{"formula": "rhombohedral Ho3Sc3Be8Zn8", "sg": "R-3m, No. 166", "xc": "ML-r²SCAN", "ħω_p (r²SCAN) [eV]": 3.53}